Estimated by a model fitted to DFT

With estimated hybrid DFT (HSE06), we obtain for the As–C complex (As_{Si}–C_{N}) in sinoite (Si2N2O) a binding energy of the complex ((As_{Si}–C_{N})^1+ from As_{Si}^1+ + C_{N}^0, positive if bound) of 0.48 eV. With ML-predicted hybrid DFT (HSE06), we obtain for the Hf–Cr complex (Hf_{In}–Cr_{i}) in bixbyite In2O3 a binding energy of the complex ((Hf_{In}–Cr_{i})^3+ from Hf_{In}^1+ + Cr_{i}^2+, positive if bound) of -0.71 eV. Calculations on the Ge–Sc complex (Ge_{Si}–Sc_{Si}) in α-quartz SiO2 [P3221] with estimated hybrid DFT (HSE06) yield a binding energy of the complex ((Ge_{Si}–Sc_{Si})^1+ from Ge_{Si}^0 + Sc_{Si}^1+, positive if bound) of 0.17 eV. With ML-predicted hybrid DFT (HSE06), we obtain for Ca on Ga's site next to interstitial N in zinc-blende GaAs [F-43m] a binding energy of the complex ((Ca_{Ga}–N_{i})^2- from Ca_{Ga}^1- + N_{i}^1-, positive if bound) of -0.09 eV. Calculations on Au migration by the interstitial mechanism in HfO2 [Pca21] (polar orthorhombic, charge +1) with estimated hybrid DFT (HSE06) yield a migration barrier of 1.27 eV. Calculations on the La–Be complex (La_{Ti}–Be_{i}) in rutile TiO2 [P42/mnm] with estimated hybrid DFT (HSE06) yield a binding energy of the complex (Fermi level at the host's own trapped hole's level, positive if bound) of 0.05 eV. With surrogate hybrid DFT (HSE06), we obtain for the Mn–Ni complex (Mn_{Al}–Ni_{i}) in wurtzite AlN (remark: shallow levels aren't counted) a (1+/0) CTL above the VBM of 1.88 eV. Calculations on C on Mo's site next to interstitial Cu in 2H-MoS2 [P63/mmc] with ML-predicted hybrid DFT (HSE06) yield a binding energy of the complex (EF at the CBM, positive if bound) of 1.59 eV.